# Predictions of a model fitted to DFT for real and hypothetical materials (not first-principles results)

ML-r2SCAN gives the (102) surface of BiCoMn2O6 (space group Pbcm) a surface energy of 0.91 J/m².

ML-r2SCAN with HSE06 band edges gives Cu vacancy in In2CuAuSeS3 (space group C2) (remark: further charges may be stable) a charge-state transition level (-/0) referenced to the VBM of 0.06 eV.

ML-r2SCAN gives a dilute Cs solute in W (space group Pm-3n) a solution energy E_sol (elemental solute reference) of 7.33 eV.

ML-r2SCAN+rVV10 with HSE06 band edges gives 1L antimonene/Mg(0001) (remark: this method failed a lab check) an Ec − EF at the interface of 0.67 eV.

ML-r2SCAN+rVV10 with HSE06 band edges predicts that Fm-3m Ar(100) on F-43m AlSb(110) has a band offset VBM(Ar) − VBM(AlSb) of -6.04 eV.

ML-r2SCAN+rVV10 gives amorphous Zn42Hf32In16Si10 oxide (remark: a learned potential made the glass) a density ρ of 6.91 g/cm3.

ML-r2SCAN predicts that a-Fe51P37B12 (remark: a learned potential made the glass; the modulus is about 15% above a fully relaxed glass's) has a tensile modulus of 156 GPa.

ML-r2SCAN predicts that Sr15Sm2Ga2Sb4O31 (space group P-1) has an E_f of -2.79 eV/atom.

ML-r2SCAN gives Ca2RuO5 (space group P4/nmm) an E_f of -2.08 eV/atom.

ML-r2SCAN+rVV10 gives a bilayer of Mg2NiSe4 (remark: this method failed a lab check) a separation energy per unit area of 0.346 J/m².

ML-HSE06+SOC gives the AlGaP (75% Al)/AlP interface grown on GaAs0.1875P0.8125(001) (remark: this method failed a lab check) a band offset VBM(Al0.75Ga0.25P) − VBM(AlP) of 0.16 eV.

ML-r2SCAN+rVV10 with HSE06 band edges predicts that a film of Mo(110) on ZnF2(100) (rutile type) has an Ec − EF at the interface of 1.54 eV.

ML-r2SCAN gives CaPd2Cl2F12 (space group C2/c) an E_f of -1.63 eV/atom.

ML-r2SCAN+U and HSE06 gives La16GdCr7Fe7CoO48 (space group Cmm2) a total (electronic + ionic) dielectric constant of 27.6.

ML-HSE06 predicts that CaTi3V5O16 (space group P1) has a predicted electronic band gap of 1.57 eV.

ML-r2SCAN+rVV10 gives a neutral Ga-site vacancy in Ga2GeS (space group I-42d) (Ga-rich) an E_form of 2.23 eV.